Estimates, from a fitted model

For each compound: ML-estimated bandgap [electronvolts]; ML-estimated thermal conductivity λ [W m⁻¹ K⁻¹]
SrNb$_2$Bi$_2$S$_9$ 1.30 0.78
Na0.4Li0.6La2NbO6 4.00 1.7
ordered Cd$_{0.75}$Hg$_{0.25}$S (Pmn2$_1$) 1.81 2.5
BeAg2SnSe4 1.63 0.69
AlCl0.01F2.99 11.57 13
LiIn$_{1.92}$Sc$_{0.08}$CuSe$_4$ 1.52 2.3
Ca$_3$Ba$_2$F$_2$O$_4$ 5.93 1.9
Na2ZrSO6 5.06 2.4